According to ML-r2SCAN+U, CoGe(BO3)2 (space group P-1) (remark: without LO-TO splitting) has a top optical phonon of 1285 cm⁻¹.

At the ML-HSE06 + SOC level, the InxAl1−xP (x = 0.0625)/Si1−xGex (x = 0.6875) heterojunction, (001) orientation, at the in-plane lattice constant of Ge (remark: this method failed a lab check) shows a hole barrier from the first layer into the second of -1.19 eV.

At the ML model of a dielectric-dependent hybrid + SOC level, the YGaxLu1−xO3 (x = 0.75)/LaAlxY1−xO3 (x = 0.5) heterojunction, (001) orientation, at the in-plane lattice constant of SrTiO3 (remark: this method failed a lab check) shows a hole barrier from the first layer into the second of 0.06 eV.

According to ML-r2SCAN+U, LaInIrO6 (space group P312) has a mean electron mass of 2.49 electron masses.

According to ML-r2SCAN+rVV10, Y10Bi4Sb4SeS (space group C2/m) has an energy of formation of -1.45 eV per atom.

According to ML-r2SCAN+U, La3CoO6 (space group Cmc21) has a bulk modulus of 115 GPa.

At the ML-r²SCAN level, Eu2VO4(213) surface (space group I4/mmm) shows a work function of 2.54 eV.

According to ML-r2SCAN+rVV10 with HSE06 band edges, a tetragonal InGaAs2(112) [zincblende (110)]/chalcopyrite AgAlTe2(101) heterostructure has a valence offset (film less substrate) of 0.40 eV.

At the ML-r2SCAN with hybrid band edges level, amorphous Ga0.9Hf0.1O1.13N0.28 on monolayer MoS2 (remark: a learned potential made the glass; this method failed a lab check) shows an electron barrier of 0.43 eV.

According to ML-r²SCAN, a-Al0.46Sn0.37Mg0.17Ox (remark: a learned potential made the glass) has a static dielectric constant of 11.4.

According to ML-r²SCAN, a neutral vacant O site (VO) in La8MgSc7O24 (space group Pm-3m) (under oxygen-rich conditions) has a defect formation energy of -0.03 eV.

At the ML model of the study of adsorption in HSE06 (starting from r2SCAN+rVV10's structures) level, Ba10Hf3GaGe2(310) surface (space group I4/mmm) shows an adsorption energy of S by HSE06 of -3.41 eV.